Formula & Symmetry & System & Method & Remark & Result \\
\hline
Ti18PdPtO40 & P21212 & - & ML-r2SCAN & - & electron band mass 3 m_0 \\
GeTi3O8 & P-1 & (011) surface, from the bulk band edges & ML-HSE06 & - & ionization potential 8.7 eV \\
MgNiY6 & P4/mmm & (102) surface & ML-r2SCAN & - & γ_surf 1.0 J m⁻² \\
tetragonal Cu5GeSe2(001) surface & #139 & - & ML-RPBE & - & RPBE ΔE_ads(*N) 2.5 eV \\
cubic CaGdHg2(110) surface & #225 & - & ML-r2SCAN & - & workfunction 3.3 eV \\
LaRh2 deposited on InAlAs2 (110) & - & - & ML-r2SCAN & - & interfacial energy σ -0.1 J m⁻² \\
rhombohedral InSe (0001) on top of perovskite YScO3 (110) & - & - & ML-r2SCAN+rVV10 & this method failed a lab check & separation work 0.3 J m⁻² \\
hexagonal Ni3Al2Ge & #194 & - & ML-r2SCAN & - & shear modulus of elasticity 87 GPa \\
monoclinic ZnVO(SO3)2 & #14 & - & ML-r2SCAN+U & without LO-TO splitting & highest phonon wavenumber at q = 0 (without LO–TO splitting) 1182 cm-1 \\
PtZn & P4/mmm & (001) surface & ML-r2SCAN+rVV10 & - & workfunction 4.1 eV \\
monoclinic MgSi8As3(001) surface & #11 & - & an ML model of the study of adsorption in HSE06+D4 (starting from r2SCAN's structures) & - & energy of adsorption of hydrogen from D4-corrected HSE06 -0.5 eV \\
BaGa2Cu7Ge4 & P21 & (001) surface & ML-r2SCAN & - & workfunction 3.2 eV \\
Ga50Zr14Se36 glass & - & - & ML-r2SCAN+rVV10 & a learned potential made the glass & energy of formation from the elements -0.5 eV atom⁻¹ \\
Si0.88Sr0.12O1.414N0.31 glass & - & - & an ML model of a learned potential & - & mass per unit volume 2.7 g/cc \\
PtGe deposited on H-terminated diamond (100) & - & - & ML-r2SCAN & - & interfacial energy σ 1.3 J m⁻² \\
amorphous In94As6 oxide & - & - & ML-r2SCAN & a learned potential made the glass & static dielectric constant 16 \\